* Be2FeAsO6 (P1, #1), calculated at 300 K: ML-r2SCAN+U lattice thermal conductivity 17 W/m·K
* Y3Mg3CrIn2S12 (Imma, #74), calculated at 300 K: ML-DFT (r2SCAN) lattice thermal conductivity 5 W/m·K
* SrLaMgGa2Ge3O12(OH) (P2_1/m, #11), calculated at 300 K: ML-DFT (r2SCAN) lattice thermal conductivity 2.5 W/m·K
* W4C9S3O36 (P3m1), at 300 K: ML-DFT (r2SCAN) lattice thermal conductivity 1.3 W/m·K
* LaO2 (C2/m, #12), calculated at 300 K: ML-DFT (r2SCAN) lattice thermal conductivity 8 W/m·K
* La2S3 (Fddd, #70), calculated at 300 K: ML-r2SCAN+rVV10 lattice thermal conductivity 2.8 W/m·K
* LiZnAs (P4/nmm, #129), calculated at 300 K: ML-DFT (r2SCAN) lattice thermal conductivity 4 W/m·K
* Ge7Te7CS (P-3), at 300 K: ML-r2SCAN+rVV10 lattice thermal conductivity 1.3 W/m·K
* FeF3 (R-3c, #167), calculated at 300 K: ML-DFT (r2SCAN) lattice thermal conductivity 7 W/m·K
* SrMg2(NO4)2 (P-3, #147), calculated at 300 K: ML-DFT (r2SCAN) lattice thermal conductivity 1.5 W/m·K
* EuBr2 (Pnma, #62), calculated at 300 K: ML-r2SCAN+rVV10 lattice thermal conductivity 0.7 W/m·K
* Rb4CaSi2O7 (P-1, #2), calculated at 300 K: ML-DFT (r2SCAN) lattice thermal conductivity 0.9 W/m·K
* NaPdF4 (C2/m), at 300 K: ML-DFT (r2SCAN) lattice thermal conductivity 2.7 W/m·K
* W2(PO4)3 (P2_1/c, #14), calculated at 300 K: ML-r2SCAN+U lattice thermal conductivity 1.7 W/m·K
* CrMgO4 (I-4m2, #119), calculated at 300 K: ML-DFT (r2SCAN) lattice thermal conductivity 4 W/m·K
* HgCl2 (Pna21), at 300 K: ML-r2SCAN+rVV10 lattice thermal conductivity 0.4 W/m·K
* SmCrO4F (P21/c), at 300 K: ML-DFT (r2SCAN) lattice thermal conductivity 1.8 W/m·K
* Li24CoNb7O28 (P1, #1), calculated at 300 K: ML-r2SCAN+U lattice thermal conductivity 3.4 W/m·K
* CsMnF3 (Pm-3m, #221), calculated at 300 K: ML-r2SCAN+U lattice thermal conductivity 3.0 W/m·K
* TaSnSbO6 (P4_2nm, #102), calculated at 300 K: ML-r2SCAN+U lattice thermal conductivity 5 W/m·K
* BrSe3I (Pmna, #53), calculated at 300 K: ML-r2SCAN+rVV10 lattice thermal conductivity 0.6 W/m·K
* CsCdBr3 (C2, #5), calculated at 300 K: ML-r2SCAN+rVV10 lattice thermal conductivity 0.4 W/m·K
* Hf3TiO8 (P-1, #2), calculated at 300 K: ML-DFT (r2SCAN) lattice thermal conductivity 5 W/m·K
* ZnIr2S4 (Fd-3m, #227), calculated at 300 K: ML-DFT (r2SCAN) lattice thermal conductivity 31 W/m·K
* Bi2Ge2S5 (P-3m1), at 300 K: ML-DFT (r2SCAN) lattice thermal conductivity 1.6 W/m·K
* Cd2OSe (I-42d), at 300 K: ML-DFT (r2SCAN) lattice thermal conductivity 3.2 W/m·K
* YThAu2InSn (P-4m2, #115), calculated at 300 K: ML-DFT (r2SCAN) lattice thermal conductivity 4 W/m·K
* Mg3AlVS7 (P63), at 300 K: ML-DFT (r2SCAN) lattice thermal conductivity 2.1 W/m·K
* Cr(PO4)Cl (P2_1, #4), calculated at 300 K: ML-r2SCAN+U lattice thermal conductivity 3.4 W/m·K
* K2Ni3S4 (Fddd, #70), calculated at 300 K: ML-DFT (r2SCAN) lattice thermal conductivity 2.3 W/m·K
* Mg3FeRhO6 (R-3c, #167), calculated at 300 K: ML-r2SCAN+U lattice thermal conductivity 9 W/m·K
* Dy5I2Cl3O5 (P-1), at 300 K: ML-DFT (r2SCAN) lattice thermal conductivity 2.1 W/m·K